{"formula": "K2HgAs(SH)S3", "sg": "P-1", "case": "(010) surface, from the bulk band edges", "xc": "ML-r2SCAN+rVV10", "ionization energy [eV]": 4.92}
{"formula": "PbHf0.25Ti0.75O3/NaNbO3 on NaSbO3(001)", "xc": "an ML model of a dielectric-dependent hybrid with spin–orbit coupling", "remark": "this method failed a lab check", "hole barrier from the first layer into the second [eV]": 1.44}
{"formula": "P63/mmc V2AlC(0001) on Pmn21 Cu2CdGeS4(010)", "xc": "ML-r2SCAN+rVV10", "remark": "this method failed a lab check", "work of separation [J/m²]": 3.03}
{"formula": "La2O3", "sg": "Ia-3", "case": "O vacancy hopping, ion charge: -2, path: the easiest", "xc": "ML-r2SCAN on a learned potential's paths", "migration barrier [eV]": 0.75}
{"formula": "CaSnS2", "sg": "P21/c", "xc": "ML-r2SCAN+rVV10", "remark": "without LO-TO splitting", "highest zone-center phonon frequency [cm-1]": 294}
{"formula": "amorphous Si90Mg10 oxide", "xc": "an ML model of a learned potential", "density [g/cm³]": 2.23}
{"formula": "CaLa2ZrO6", "sg": "P21/c", "xc": "ML-DFT (r2SCAN)", "static dielectric constant": 31.1}
{"formula": "MoV6F18(01-12) slab", "sg": "R-3", "case": "from the bulk band edges", "xc": "ML-r2SCAN+rVV10", "ionization energy [eV]": 4.80}
{"formula": "Ge6H10Ag2I2Ba2S2", "sg": "P-1", "xc": "ML-r2SCAN+rVV10", "shear modulus [GPa]": 8.5}
{"formula": "InGaO3 (11-20)/Ge3N4 (10-10) heterointerface", "xc": "ML-r2SCAN+rVV10 with HSE06 band edges", "valence offset (film less substrate) [eV]": -1.37}
{"formula": "a-SiO2-B2O3-P2O5-Li2O (molar ratio 67.5:19.2:9.3:4)", "xc": "ML-r2SCAN+rVV10", "remark": "a learned potential made the glass", "density [g/cm³]": 2.17}
{"formula": "NaSrLaF6", "sg": "P3", "xc": "ML-DFT (r2SCAN)", "formation energy [eV/atom]": -3.89}
{"formula": "Li (111) on top of Fe4N (100)", "xc": "ML-r2SCAN+rVV10", "remark": "this method failed a lab check", "work of separation [J/m²]": 2.43}
{"formula": "LiRhSiO4", "sg": "Imma", "xc": "ML-DFT (r2SCAN)", "bulk modulus [GPa]": 179}
{"formula": "ordered Ge0.2Si0.8C", "sg": "P63mc", "xc": "ML-DFT (r2SCAN)", "mean lattice thermal conductivity with one isotope of each element at 300 K by the Boltzmann equation in r2SCAN [W/(m K)]": 242}
{"formula": "Y2Te", "sg": "Fd-3m", "xc": "ML-PBEsol with spin–orbit coupling", "phonon-limited resistivity at 300 K [μΩ cm]": 94}
{"formula": "Zn0.5625Cd0.4375Se–Si0.09375Ge0.90625 heterointerface, strained to Zn0.25Cd0.75Se (001)", "xc": "ML-HSE06 with spin–orbit coupling", "remark": "this method failed a lab check", "hole barrier from the first layer into the second [eV]": -1.41}
{"formula": "a-Si0.85Ta0.09Al0.06O1.87N0.1", "xc": "an ML model of a learned potential", "density [g/cm³]": 2.72}
{"formula": "Y8Sn8S7O", "sg": "P4/nmm", "xc": "ML-hybrid DFT (HSE06)", "predicted band gap [eV]": 0.00}
{"formula": "amorphous Si66Al34 oxynitride with 36% N", "xc": "ML-DFT (r2SCAN)", "remark": "a learned potential made the glass", "predicted gap with tail states [eV]": 3.64}
{"formula": "Ti8Mo2Ir", "sg": "C2/m", "case": "(001) surface", "xc": "ML-DFT (r2SCAN)", "work function [eV]": 3.46}
{"formula": "a-Si0.69Y0.18La0.13O0.74N0.74", "xc": "ML-r2SCAN+rVV10", "remark": "a learned potential made the glass", "Young's modulus [GPa]": 129}
{"formula": "Sr2AlCuF9", "sg": "I4/mmm", "xc": "ML-DFT (r2SCAN)", "remark": "without LO-TO splitting", "highest zone-center phonon frequency [cm-1]": 686}
{"formula": "NiO (100) with a WN (10-10) overlayer", "xc": "ML-r2SCAN+rVV10 with HSE06 band edges", "remark": "this method failed a lab check", "electron barrier [eV]": 2.39}